Rough figures, taken from calculations and perturbed at random

baddeleyite-type HfO2, substitutional Sc on the Hf sublattice paired with Sc at a Hf site / approximate HSE06 / neutral binding energy 1.13 eV
Cu2O, Ni interstitial with charge +1, cuprite, unpaired electrons: 1 / approximate r2SCAN / energy barrier for diffusion (excluding formation) (in all three dimensions) 0.36 eV
c-Si, Ga at a site normally held by Si next to Ga occupying one Si site / approximate HSE06 / -1/-2 thermodynamic level (from VBM) 1.42 eV
β-Si3N4 [P63/m], C_Si-Hf_Si pair / approximate HSE06 / -1/-2 level relative to the VBM 3.61 eV
ZnO, +4 state of mobile interstitial Hf, wurtzite / approximate r2SCAN / migration barrier (within the (0 0 1) plane) 1.65 eV
diamond (C), one Si atom in place of a host C atom with Si occupying one C site as its nearest neighbour / approximate HSE06 / complex binding energy, Si_C(0) + Si_C(0) → Si_C–Si_C(0) -3.16 eV
germanium, N on Ge's site next to S on Ge's site / approximate HSE06 / association energy for N_Ge(0) + S_Ge(+1) → N_Ge–S_Ge(+1) 1.88 eV
hexagonal La2O3, Y on La's site next to interstitial H / approximate HSE06 / binding energy, neutral complex from neutral partners 0.2 eV
rock-salt MgO, +1 state of K interstitial / approximate r2SCAN (remark: The lowest form's or the saddle's largest moves, in the smaller cell and then in HSE06, add up to over 0.8 Å, so HSE06's value is less sure) / hopping barrier for long-range diffusion (in all three dimensions) 0.93 eV
4H-SiC, Ge replacing a Si atom next to Ti on the Si site / approximate HSE06 / transition level above valence band (0/-1) 3.05 eV
bixbyite In2O3, Si-on-In substitution adjacent to the F interstitial / approximate HSE06 (remark: the host may rearrange around Si_In–F_i(+1); Si_In–F_i can rearrange into a lower defect; F_i can rearrange into a lower defect) / defect-pair binding energy for Si_In(+1) + F_i(0) → Si_In–F_i(+1) 0.6 eV
WS2, Mo interstitial with charge 0, bulk 2H / approximate HSE06 (remark: r2SCAN's barrier changed by -0.24 eV from the smaller supercell to the larger, so it may not be converged in the cell's size; In r2SCAN, at the lowest form or the saddle, the supercell's whole layers have slid past each other by 0.3 Å, which one atom in a real crystal can't cause, so the real barrier may differ) / migration enthalpy (within the (0 0 1) plane) 0.41 eV